Estimates, from a fitted model

Chapter 3 focuses on Ag2PbO3, with an ML-estimated Debye temperature of 180 K.